| Formula | Space group | Case | Theory | Remark | Result |
|---|---|---|---|---|---|
| CaOBr | Aem2 | - | ML-HSE06 | - | ε_inf 3.23 |
| lanthanum scandate | Pnma | O vacancy | ML-DD-RSH-CAM | further charges may be stable | ε(+1/0) − E_v 4.93 eV |
| SrY₂O₆ | P-31m | (10-10) facet, from the bulk band edges | ML-r2SCAN | - | ionisation energy 4.91 eV |
| a-Si₀.₆₈Nb₀.₃₂OxNy (N/(N+O) = 0.6) | - | - | ML-r²SCAN+rVV10 | a learned potential made the glass | Young's modulus 150 GPa |